Estimated by a model fitted to DFT

The Cl-on-C substitution as a nearest neighbour of one Cl atom in place of a host C atom in 4H-SiC was studied in ML-estimated HSE06, where its defect-pair binding energy for Cl_C(-1) + Cl_C(-1) → Cl_C–Cl_C(-2) equals 0.63 eV.
Te on O's site next to interstitial N in ferroelectric orthorhombic HfO2 was studied in ML-HSE06, where its binding energy (attraction positive) for Te_O(-2) + N_i(-1) → Te_O–N_i(-3) equals 0.4 eV.
A single Ga interstitial immediately neighbouring Ge on the Ga sublattice in wurtzite GaN was studied in ML-predicted HSE06, where its binding energy, neutral complex from neutral partners equals 0.37 eV.